Task: estimate the ML model of a dielectric-dependent hybrid + SOC result for the SrxPb1−xSnO3 (x = 0.5)/CaZrO3 interface, (001) orientation, at the in-plane lattice constant of PbGeO3 (remark: this method failed a lab check).
Answer: valence band offset Ev(first layer) − Ev(second layer) 1.0 eV

Q: What does an ML model of a dielectric-dependent hybrid + SOC give for the PbZrxTi1−xO3 (x = 0.5)/NaTaO3 interface, (001) orientation, at the in-plane lattice constant of LSAT (remark: this method failed a lab check)?
A: The valence band offset Ev(first layer) − Ev(second layer) is 1.5 eV.

Task: estimate the ML model of a dielectric-dependent hybrid + SOC result for the BaxSr1−xTiO3 (x = 0.5)/K0.5Ag0.5Ta0.75Sb0.25O3 interface, (001) orientation, at the in-plane lattice constant of BaTiO3 (remark: this method failed a lab check).
Answer: valence band offset Ev(first layer) − Ev(second layer) 0.4 eV

Q: What does an ML model of a dielectric-dependent hybrid + SOC give for the LaLuO3/LaAlxY1−xO3 (x = 0.5) interface, (001) orientation, at the in-plane lattice constant of PrScO3 (remark: this method failed a lab check)?
A: The valence band offset Ev(first layer) − Ev(second layer) is 0.4 eV.

Q: What does an ML model of a dielectric-dependent hybrid + SOC give for KNbO3/KTa0.5Sb0.5O3 on Ba0.5Pb0.5TiO3(001) (remark: this method failed a lab check)?
A: The valence band offset Ev(first layer) − Ev(second layer) is 0.5 eV.

Task: estimate the ML model of a dielectric-dependent hybrid + SOC result for the CaZrO3/Ba0.5Pb0.5Zr0.5Sn0.5O3 interface, (001) orientation, at the in-plane lattice constant of PbHfO3 (remark: this method failed a lab check).
Answer: valence band offset Ev(first layer) − Ev(second layer) -0.6 eV

Q: What does an ML model of a dielectric-dependent hybrid + SOC give for the SrGeO3/SrTiO3 interface, (001) orientation, at the in-plane lattice constant of AgTa0.25Nb0.75O3 (remark: this method failed a lab check)?
A: The valence band offset Ev(first layer) − Ev(second layer) is -0.1 eV.

Q: What does an ML model of a dielectric-dependent hybrid + SOC give for the β-Al1.5In0.25Ga0.25O3/β-(AlxGa1−x)2O3 (x = 0.625) interface, (−201) orientation, at the in-plane lattice constant of β-Al1.5In0.5O3 (remark: this method failed a lab check)?
A: The valence band offset Ev(first layer) − Ev(second layer) is 0.1 eV.

Q: What does an ML model of a dielectric-dependent hybrid + SOC give for the SrSnO3/SrTiO3 interface, (001) orientation, at the in-plane lattice constant of La0.5Y0.5Ga0.25Sc0.75O3 (remark: this method failed a lab check)?
A: The valence band offset Ev(first layer) − Ev(second layer) is -1.0 eV.

Task: estimate the ML model of a dielectric-dependent hybrid + SOC result for the β-InScO3/β-(AlxGa1−x)2O3 (x = 0.25) interface, (−201) orientation, at the in-plane lattice constant of β-Al1.5Ga0.5O3 (remark: this method failed a lab check).
Answer: valence band offset Ev(first layer) − Ev(second layer) 0.7 eV

Q: What does an ML model of a dielectric-dependent hybrid + SOC give for the BaTiO3/LaAlO3 interface, (001) orientation, at the in-plane lattice constant of NdScO3 (remark: this method failed a lab check)?
A: The valence band offset Ev(first layer) − Ev(second layer) is 0.2 eV.

Task: estimate the ML model of a dielectric-dependent hybrid + SOC result for the β-Al0.5In0.25Ga1.25O3/β-(AlxGa1−x)2O3 (x = 0.25) interface, (−201) orientation, at the in-plane lattice constant of β-Al1.25Ga0.75O3 (remark: this method failed a lab check).
Answer: valence band offset Ev(first layer) − Ev(second layer) 0.3 eV

Q: What does an ML model of a dielectric-dependent hybrid + SOC give for the NaTaxNb1−xO3 (x = 0.75)/BiAlxY1−xO3 (x = 0.25) interface, (001) orientation, at the in-plane lattice constant of AgTa0.25Nb0.75O3 (remark: this method failed a lab check)?
A: The valence band offset Ev(first layer) − Ev(second layer) is -1.1 eV.

Q: What does an ML model of a dielectric-dependent hybrid + SOC give for KNbO3/KTa0.25Nb0.75O3 on KTaO3(001) (remark: this method failed a lab check)?
A: The valence band offset Ev(first layer) − Ev(second layer) is 0.1 eV.

Q: What does an ML model of a dielectric-dependent hybrid + SOC give for Sr0.5Pb0.5HfO3/LaAl0.25Sc0.75O3 on SrSnO3(001) (remark: this method failed a lab check)?
A: The valence band offset Ev(first layer) − Ev(second layer) is 0.8 eV.

Task: estimate the ML model of a dielectric-dependent hybrid + SOC result for the β-Al1.5In0.25Ga0.25O3/β-Al0.25In0.25Ga1.5O3 interface, (010) orientation, at the in-plane lattice constant of β-Ga2O3 (remark: this method failed a lab check).
Answer: valence band offset Ev(first layer) − Ev(second layer) -0.2 eV

Q: What does an ML model of a dielectric-dependent hybrid + SOC give for BiGaO3/LaInO3 on SrTiO3(001) (remark: this method failed a lab check)?
A: The valence band offset Ev(first layer) − Ev(second layer) is 0.7 eV.

Task: estimate the ML model of a dielectric-dependent hybrid + SOC result for the KTaxNb1−xO3 (x = 0.5)/SrHfO3 interface, (001) orientation, at the in-plane lattice constant of K0.5Na0.5Ta0.25Nb0.75O3 (remark: this method failed a lab check).
Answer: valence band offset Ev(first layer) − Ev(second layer) 0.2 eV

Task: estimate the ML model of a dielectric-dependent hybrid + SOC result for the KNbO3/SrHfxSn1−xO3 (x = 0.75) interface, (001) orientation, at the in-plane lattice constant of LaGaO3 (remark: this method failed a lab check).
Answer: valence band offset Ev(first layer) − Ev(second layer) 0.4 eV

Task: estimate the ML model of a dielectric-dependent hybrid + SOC result for the β-(InxGa1−x)2O3 (x = 0.125)/β-Al1.25In0.5Ga0.25O3 interface, (−201) orientation, at the in-plane lattice constant of β-Ga2O3 (remark: this method failed a lab check).
Answer: valence band offset Ev(first layer) − Ev(second layer) 0.0 eV

Q: What does an ML model of a dielectric-dependent hybrid + SOC give for the β-AlxIn1−xGaO3 (x = 0.75)/β-Al0.75In0.5Ga0.75O3 interface, (010) orientation, at the in-plane lattice constant of β-Ga2O3 (remark: this method failed a lab check)?
A: The valence band offset Ev(first layer) − Ev(second layer) is 0.0 eV.

Task: estimate the ML model of a dielectric-dependent hybrid + SOC result for Ba0.5Ca0.5HfO3/LaScO3 on NaSbO3(001) (remark: this method failed a lab check).
Answer: valence band offset Ev(first layer) − Ev(second layer) -0.5 eV

Q: What does an ML model of a dielectric-dependent hybrid + SOC give for the PbTiO3/NaTaxSb1−xO3 (x = 0.25) interface, (001) orientation, at the in-plane lattice constant of LaInO3 (remark: this method failed a lab check)?
A: The valence band offset Ev(first layer) − Ev(second layer) is 1.4 eV.

Q: What does an ML model of a dielectric-dependent hybrid + SOC give for the β-AlxIn1−xGaO3 (x = 0.75)/β-Al0.25In0.5Ga1.25O3 interface, (001) orientation, at the in-plane lattice constant of β-AlGaO3 (remark: this method failed a lab check)?
A: The valence band offset Ev(first layer) − Ev(second layer) is -0.3 eV.

Task: estimate the ML model of a dielectric-dependent hybrid + SOC result for the β-(AlxSc1−x)2O3 (x = 0.75)/β-AlInxGa1−xO3 (x = 0.25) interface, (−201) orientation, at the in-plane lattice constant of β-Al0.75Ga1.25O3 (remark: this method failed a lab check).
Answer: valence band offset Ev(first layer) − Ev(second layer) -0.3 eV

Task: estimate the ML model of a dielectric-dependent hybrid + SOC result for the LaxY1−xGaO3 (x = 0.5)/BaxSr1−xTiO3 (x = 0.5) interface, (001) orientation, at the in-plane lattice constant of SrGeO3 (remark: this method failed a lab check).
Answer: valence band offset Ev(first layer) − Ev(second layer) -0.4 eV

Task: estimate the ML model of a dielectric-dependent hybrid + SOC result for the CaSnO3/SrHfxTi1−xO3 (x = 0.5) interface, (001) orientation, at the in-plane lattice constant of PbHf0.5Ti0.5O3 (remark: this method failed a lab check).
Answer: valence band offset Ev(first layer) − Ev(second layer) -0.6 eV

Q: What does an ML model of a dielectric-dependent hybrid + SOC give for the PbZrO3/CaTiO3 interface, (001) orientation, at the in-plane lattice constant of PbZr0.25Ti0.75O3 (remark: this method failed a lab check)?
A: The valence band offset Ev(first layer) − Ev(second layer) is 0.8 eV.

Q: What does an ML model of a dielectric-dependent hybrid + SOC give for the β-AlxIn1−xGaO3 (x = 0.75)/β-(AlxGa1−x)2O3 (x = 0.625) interface, (−201) orientation, at the in-plane lattice constant of β-Al0.5In0.25Ga1.25O3 (remark: this method failed a lab check)?
A: The valence band offset Ev(first layer) − Ev(second layer) is 0.3 eV.

Task: estimate the ML model of a dielectric-dependent hybrid + SOC result for the AgNbO3/Ba0.5Ca0.5Zr0.25Hf0.75O3 interface, (001) orientation, at the in-plane lattice constant of Ca0.5Pb0.5HfO3 (remark: this method failed a lab check).
Answer: valence band offset Ev(first layer) − Ev(second layer) 1.2 eV

Task: estimate the ML model of a dielectric-dependent hybrid + SOC result for the SrZrxTi1−xO3 (x = 0.5)/NaSbO3 interface, (001) orientation, at the in-plane lattice constant of SrTiO3 (remark: this method failed a lab check).
Answer: valence band offset Ev(first layer) − Ev(second layer) 0.6 eV

Q: What does an ML model of a dielectric-dependent hybrid + SOC give for the KxNa1−xTaO3 (x = 0.5)/CaSnO3 interface, (001) orientation, at the in-plane lattice constant of BaSnO3 (remark: this method failed a lab check)?
A: The valence band offset Ev(first layer) − Ev(second layer) is 0.7 eV.